Surrogate-model predictions

With ML-estimated r²SCAN+rVV10, we obtain for the GdNbO<sub>4</sub> (110)/RbBr (100) interface a W<sub>sep</sub> of 0.71 J/m2.

Calculations on the GaF<sub>3</sub> (01-12)/Fe<sub>2</sub>O<sub>3</sub> (10-11) interface with ML-estimated r²SCAN+rVV10 yield a W<sub>sep</sub> of 1.44 J/m2.